Machine-learning estimates, not calculations

{"formula": "Cmce Ga(111) on I41/amd ZrSiO4(100)", "xc": "ML-r2SCAN+rVV10", "remark": "this method failed a lab check: work of separation", "interfacial work of separation [J/m^2]": 0.79}
{"formula": "P63/mcm Ti5Si3(0001) on R-3m NaTmS2(0001)", "xc": "ML-r2SCAN+rVV10", "remark": "this method failed a lab check: work of separation", "interfacial work of separation [J/m^2]": 1.52}
{"formula": "CaCl2(100) (Pnnm) on CuInS2(110) (I-42d)", "xc": "ML-r2SCAN+rVV10", "interfacial work of separation [J/m^2]": 0.34}
{"formula": "La(0001) (P6_3/mmc) on ScAl3(111) (Pm-3m)", "xc": "ML-r2SCAN+rVV10", "interfacial work of separation [J/m^2]": 2.08}